Machine-learning estimates, not calculations

With surrogate HSE06, we obtain for the W_Hf substitutional defect as a nearest neighbour of an extra O atom between lattice sites in ferroelectric orthorhombic HfO2 (remark: shallow levels aren't counted) a depth of the -5/-6 level below the CBM of 0.75 eV.
Calculations on mobile interstitial Mn in charge state +3 in 4H-SiC with ML-predicted r2SCAN yield a migration barrier of 2.82 eV.
With estimated HSE06, we obtain for C replacing an O atom paired with an extra, interstitial O atom in alpha-Al2O3 (remark: shallow levels aren't counted) a +6/+4 transition level relative to the CBM (downward) of 7.81 eV.
With surrogate HSE06, we obtain for Sn substituting for Al in the first coordination shell of substitutional Zr on the Al site in wurtzite AlN a binding energy when E_F lies at the valence band's top of -0.55 eV.
Calculations on the 1NN complex of Cl at an interstitial site with a single C atom replacing Ga in wurtzite GaN in P63mc with estimated HSE06 (remark: shallow levels aren't counted) yield a ε(+2/+1) − E_V of 1.66 eV.
Calculations on a nearest-neighbor pair of an extra, interstitial hydrogen atom and interstitial copper in monoclinic ZrO2 with estimated HSE06 yield a binding energy when E_F lies at mid-gap of 0.07 eV.
Calculations on Si on the Ga site next to substitutional Te on the As sublattice in zinc-blende GaAs with surrogate HSE06 yield a complex binding energy for total charge 0 of -0.25 eV.